compound; symmetry; method; electron-phonon resistivity at 300 K [micro-ohm cm]
rhombohedral Mo6Si; R-3m; ML-PBEsol; 26
monoclinic MgZr2C2S; Cm; ML-r²SCAN; 43
cubic LaMg; Pm-3m; ML-PBEsol+SOC; 65
hexagonal TbMn6Ge6; P6/mmm; ML-PBEsol; 77
hexagonal CaMn6Ge6; P6/mmm; ML-PBEsol; 78
tetragonal Cu5AuSb; P4/mmm; ML-r²SCAN; 8
GaLa4N3; P63/mmc; ML-r²SCAN; 106
orthorhombic GdNiGe; Pnma; ML-r²SCAN; 57